Estimated by a model fitted to DFT

zinc blende gallium phosphide [F$\bar{4}$3m, cubic], Na–vacancy defect pair ($\mathrm{Na_{Ga}}$–$\mathrm{V_{Ga}}$) by surrogate DFT-HSE06 => association energy (energy cost of separating the pair) for neutral defects 1.71 eV
2H-molybdenum disulfide, Re–W defect pair ($\mathrm{Re_{Mo}}$–$\mathrm{W_{Mo}}$) by ML-predicted DFT-HSE06 => association energy (energy cost of separating the pair) for $\mathrm{Re_{Mo}}$[0] + $\mathrm{W_{Mo}}$[0] -> ($\mathrm{Re_{Mo}}$-$\mathrm{W_{Mo}}$)[0] -0.17 eV
InGaZnO$_{4}$ (IGZO) [P2/m, monoclinic], Li–Nb defect pair ($\mathrm{Li_{In}}$–$\mathrm{Nb_{Ga}}$), ordered alloy by ML-predicted DFT-HSE06 => association energy (energy cost of separating the pair) for $\mathrm{Li_{In}}$[0] + $\mathrm{Nb_{Ga}}$[+2] -> ($\mathrm{Li_{In}}$-$\mathrm{Nb_{Ga}}$)[+2] 0.29 eV
diamond-cubic germanium [Fd$\bar{3}$m, cubic], As–Li defect pair ($\mathrm{As_{Ge}}$–$\mathrm{Li_{i}}$) by estimated DFT-HSE06 => association energy (energy cost of separating the pair) for neutral defects 0.05 eV